Surrogate-model predictions

{"formula": "Pnma HfSi(210) on Pnma Ni2Si(100)", "xc": "ML-estimated r2SCAN+rVV10", "ideal work of separation (W_sep) [J/m²]": 3.4}